# Properties predicted by machine learning for real and hypothetical materials (not simulated directly)

| formula | space group | case | theory | change of net moment [μB] |
|---|---|---|---|---|
| Nb$_{3}$B$_{3}$C | Cmcm, No. 63 | neutral missing niobium atom, Nb-rich growth conditions | ML-r2SCAN meta-GGA | 0.00 |